Learned estimates of DFT results (not calculations).

1. calcium nitride chloride in R3̄m: ML-r2SCAN h⁺ polaron binding energy 303 meV
2. Ba2ScInO5 in Cmc21: ML-r²SCAN+rVV10 and r²SCAN h⁺ polaron binding energy 295 meV
3. Lu₂TiO₅ in Imm2: ML-r2SCAN h⁺ polaron binding energy 284 meV
4. PdZnAl4As4 in I-4: ML-r2SCAN h⁺ polaron binding energy 8.6 meV
5. strontium thioaluminate in Fddd: ML-r²SCAN+rVV10 and r²SCAN h⁺ polaron binding energy 91 meV
6. RbY5S8 in F-43m: ML-r2SCAN h⁺ polaron binding energy 117 meV
7. KNdGeS₄ in P2₁: ML-r²SCAN+rVV10 and r²SCAN h⁺ polaron binding energy 84 meV
8. Ba₃ScIrO₆ in R3̄c: ML-r2SCAN h⁺ polaron binding energy 207 meV
9. Sm(OH)₂Cl in Pnma: ML-r2SCAN h⁺ polaron binding energy 235 meV
10. AlPaO₄ in Pbcn: ML-r2SCAN h⁺ polaron binding energy 273 meV
11. Rb₂MgGeH₅ in Imma: ML-r2SCAN h⁺ polaron binding energy 148 meV
12. NaLuTe₂ in R3̄m: ML-r²SCAN+rVV10 and r²SCAN h⁺ polaron binding energy 30 meV